Rough figures, taken from calculations and perturbed at random

approximate HSE06 predicts that N on O's site next to interstitial Cu in monoclinic HfO2 has a binding energy of the +4 complex of -0.86 eV.